Values estimated by a neural network for real and hypothetical materials (not simulated directly).

ML-r2SCAN meta-GGA run on monoclinic Sr4AuSn (No. 15) finished: absorption cross section per particle volume (C_abs/V) for a small sphere immersed in water, 400 to 700 nm = 35.3 μm²/μm³
ML-r2SCAN meta-GGA run on hexagonal Y3Au7Sn3 (No. 176) finished: absorption cross section per particle volume (C_abs/V) for a small sphere immersed in water, 400 to 700 nm = 17.1 μm²/μm³
ML-r²SCAN+rVV10 run on cubic PdSn3 (No. 204) finished: absorption cross section per particle volume (C_abs/V) for a small sphere immersed in water, 400 to 700 nm = 10.9 μm²/μm³
ML-r2SCAN meta-GGA run on YCa3 (Pm-3m) finished: absorption cross section per particle volume (C_abs/V) for a small sphere immersed in water, 400 to 700 nm = 53.7 μm²/μm³
ML-r2SCAN meta-GGA run on orthorhombic Ca3Pt2As3 (No. 63) finished: absorption cross section per particle volume (C_abs/V) for a small sphere immersed in water, 400 to 700 nm = 13.7 μm²/μm³
ML-r2SCAN meta-GGA run on orthorhombic Ba3GaAlSi2 (No. 44) finished: absorption cross section per particle volume (C_abs/V) for a small sphere immersed in water, 400 to 700 nm = 12.4 μm²/μm³
ML-r2SCAN meta-GGA run on rhombohedral Mg4Zr5Zn6GaCu2 (No. 166) finished: absorption cross section per particle volume (C_abs/V) for a small sphere immersed in water, 400 to 700 nm = 14.5 μm²/μm³
ML-r²SCAN+rVV10 run on V4InSn7P24 (Pmna) finished: absorption cross section per particle volume (C_abs/V) for a small sphere immersed in water, 400 to 700 nm = 8.49 μm²/μm³
ML-r²SCAN+rVV10 run on Cr2SbS3 (Pm) finished: absorption cross section per particle volume (C_abs/V) for a small sphere immersed in water, 400 to 700 nm = 13.4 μm²/μm³
ML-r2SCAN meta-GGA run on tetragonal MgAu6Zn2 (No. 136) finished: absorption cross section per particle volume (C_abs/V) for a small sphere immersed in water, 400 to 700 nm = 23.2 μm²/μm³
ML-r2SCAN meta-GGA run on monoclinic Bi3Au2V8 (No. 4) finished: absorption cross section per particle volume (C_abs/V) for a small sphere immersed in water, 400 to 700 nm = 10.2 μm²/μm³
ML-r2SCAN meta-GGA run on CaSm2Cu3 (P4/mmm) finished: absorption cross section per particle volume (C_abs/V) for a small sphere immersed in water, 400 to 700 nm = 28.9 μm²/μm³